Surrogate-model predictions

Calculations on the V_Zr-Na_i pair in monoclinic ZrO2 with surrogate HSE06 yield a binding energy at E_F = the conduction band's bottom of 2.85 eV.

With estimated HSE06, we obtain for an extra Ni atom between lattice sites adjacent to W at a site normally held by Ga in wurtzite GaN a binding energy (attraction positive) for W_Ga(+2) + Ni_i(0) → W_Ga–Ni_i(+2) of 0.33 eV.

Calculations on the 1NN complex of the Co interstitial with a vacancy left by a missing Cu atom in cuprite Cu2O with surrogate HSE06 yield a binding energy (positive if they attract) (v_Cu(-1) + Co_i(+1) → v_Cu–Co_i(0)) of 1.89 eV.

With estimated HSE06, we obtain for Al on Si's site next to interstitial Cr in 4H-SiC in P63mc a binding energy evaluated at mid-gap of 0.86 eV.

With surrogate HSE06, we obtain for a single Y atom replacing Si next to the C-on-Zr substitution in ZrSiO4 in I41/amd a binding energy (positive if they attract) (C_Zr(-3) + Y_Si(-1) → C_Zr–Y_Si(-4)) of 0.43 eV.

Calculations on a vacancy of Al next to interstitial C in wurtzite AlN with estimated HSE06 yield a binding energy for v_Al(-3) + C_i(0) → v_Al–C_i(-3) of 2.11 eV.

Calculations on the As_Zn-Cd_Zn complex in zinc-blende ZnTe with estimated HSE06 yield a binding energy (positive if they attract) (between neutral defects) of 0.15 eV.

Calculations on Li on Ga's site next to a vacancy of Ga in β-Ga2O3 with surrogate HSE06 yield a binding energy (positive if they attract) (Li_Ga(0) + v_Ga(+1) → Li_Ga–v_Ga(+1)) of 1.32 eV.